magnesium cobalt tin oxide MgCoSnO6 [P-31c] / ML-r2SCAN+U / Weiss temperature 12 K
Se [P3_121], I(Se), at the chemical potential limit most favorable to the defect / ML-r2SCAN+rVV10 with HSE06 band edges (remark: further charges may be stable) / formation energy at the VBM for charge state +1 1.25 eV
Sr7Ag2Ga6F34 [C2/m] / ML-r²SCAN / predicted minimum direct band gap 3.36 eV
titanium ruthenium nickel antimonide Ti2RuNiSb2 [I-42d] / ML-r²SCAN / largest longitudinal piezoelectric voltage constant 34 mV m/N
aluminum selenide AlSe [P6_3/mmc], I(Se), at the chemical potential limit most favorable to the defect / ML-r2SCAN+rVV10 with HSE06 band edges (remark: further charges may be stable) / formation energy at the VBM for charge state -1 3.55 eV
Nb3Zn8CrS12 [P63/mmc] / ML-r²SCAN / ε_2^inter(0.5 eV) 2.49
Li14La2Hg7MoO19 [P2_1] / ML-r²SCAN / integrated molar absorption coefficient of the strongest IR band 2616 km/mol
La2Cu2Ca15 [R-3m] / ML-r²SCAN / stiffness matrix element C12 13 GPa